Estimates, from a fitted model

Columns: ML-estimated band gap [eV]; ML-estimated T_m [K]
Ca3.1Ce0.9Bi3 = 0.23, 1600
Mg0.33Mn0.67SiN2 (space group Pna21) = 3.65, 1900
GaN0.98O0.02 = 3.30, 2400
Al2Ag2In2O3Cl8 = 3.53, 680
monoclinic In2CoBO6 (space group P21/c) = 2.34, 1700
Ba2NbFe6BiO15 = 1.99, 1600
Cs2K7TbZn3Br18 = 4.93, 830
tetragonal Ge0.9Si0.1Se2 (space group I-42d) = 2.30, 910